These calculated values have been blurred a little, so none is exact

Task: estimate the approximate r²SCAN result for Mn migration by the interstitial mechanism in Al2O3 (C2/m) (θ-phase, charge +2, unpaired electrons: 5).
Answer: energy barrier for migration along [0 1 0] 1.24 eV